Estimated by a model fitted to DFT

When Ru in interstitial configuration with charge +1 in wurtzite ZnO is calculated with ML-predicted HSE06, the long-range migration barrier is 0.9 eV.